In place of calculations or measurements, all entries below give a machine-learned model's estimate of what the named method would yield. Some random noise has been added.

The short answer is that the estimated HSE binding energy (positive = bound) for neutral defects for a defect pair of La replacing Sc and vanadium replacing Sc in C-type Sc2O3 is about 0.77 eV.
We report the estimated HSE pairing energy (neutral defects, positive = bound) for a germanium–zinc defect pair (Ge<sub>Cd</sub>–Zn<sub>i</sub>) in Cd1 Te1 as 0.6 eV.
Estimated HSE binding energy (positive if they attract) (between neutral defects) for a vacancy–Zn defect pair (VMg–ZnMg) in B1 MgO: about 0.4 eV.
Note that the estimated HSE binding energy (neutral pair from neutral constituents, > 0 is attractive) for Al on Si's site next to Ti on Si's site in HfSiO4 (I41/amd) is 0.9 eV.
The table lists the estimated HSE complex binding energy (neutral defects, energy released on pairing) for a Se vacancy adjacent to a Ru interstitial defect (V_Se–Ru_i) in 2H-tungsten(IV) selenide as 2.4 eV.
[estimated HSE] The binding energy (neutral pair from neutral constituents, energy released on pairing) for interstitial Mo next to interstitial S in alpha-quartz GeO2 (P3121) is 4.61 eV.
Our estimated HSE estimate of the complex binding energy (neutral pair from neutral constituents, positive means attraction) for the Nb–W complex (Nb$_\text{i}$–W$_\text{Si}$) in zircon-type ZrSiO$_{4}$ is 4.32 eV.
System: Cu on In's site next to interstitial Ni in zinc-blende InP (F-43m); functional: estimated HSE; E$_{bind}$ for neutral defects (> 0 is attractive): 1.5 eV.
The binding energy (positive if they attract) (between neutral defects) that estimated HSE assigns to a pair made of a Co interstitial defect and a vanadium interstitial defect in α-OSn (P4/nmm) is 1.14 eV.
Question: For N on As's site next to P on As's site in zinc-blende GaAs (F-43m), what is the complex binding energy (neutral pair from neutral constituents, positive = bound) in estimated HSE? Answer: about 0.70 eV.
Question: For the (S_i–Sr_Hf) defect complex in o-hafnium(IV) oxide (Pca21, orthorhombic), what is the E_bind (neutral defects, energy released on pairing) in estimated HSE? Answer: about 1.6 eV.
For interstitial Cr next to interstitial Fe in Si2N2O (Cmc21), we find the estimated HSE binding energy E_b (neutral defects, energy released on pairing) to be about 2.83 eV.
The estimated HSE value of the complex binding energy (positive = bound) for neutral pair from neutral constituents for the complex formed by an interstitial O atom and an interstitial Na atom in tungstenite (tungsten disulphide) (P6₃/mmc, #194) is 0.53 eV.
Entry for Si on Sn's site next to interstitial B in rutile SnO2 (P42/mnm): estimated HSE E_bind for neutral defects (positive if bound) = 1.4 eV.
